Approximate values from a learned model for possibly hypothetical materials (not first-principles results).

With ML-r2SCAN meta-GGA, we obtain for the AgNaPrNbO5(001) surface in P4/nmm a surface energy σ of 0.7 J/m2.